For RbGaO2, the room-temperature ML-estimated highest zone-centre phonon frequency is 775 cm⁻¹.
For K6V6GeS16, the room-temperature ML-estimated highest zone-centre phonon frequency is 609 cm⁻¹.